Machine-learning estimates, not calculations

According to estimated HSE06, substitutional As on the O site paired with a Na interstitial in monoclinic hafnium oxide (space group P21/c) has a binding energy (positive if they attract) (As_O(-1) + Na_i(+1) → As_O–Na_i(0)) of 0.51 eV.